Estimates, from a fitted model

compound | ML-estimated band gap [eV]
Y0.3Al0.7N, 4.10
HfNF (P21/c), 3.40
MnN4Cl2F8, 3.53
AgB0.3Sb0.7S2 (Fm-3m), 1.85
InTe0.475Sn0.025Se0.35S0.15, 0.88
Hg0.66Zn0.34Te, 0.36
Nd2Ir0.8Pt1.2O7 (Fd-3m), 0.88
HgCuSeF, 1.73
La0.2Tb0.8N, 1.34
Tl6CoW2O10, 2.23
Ta4Tl11SbS26, 1.65
Pt0.97Ba0.03O (F-43m), 0.82
La0.45Tm0.55VO4, 3.44
Sr5B0.2V0.8N5, 1.64
C2.4Ru0.6N6O8, 2.66
Cd0.2Ga0.78Sb0.8Te0.22, 0.78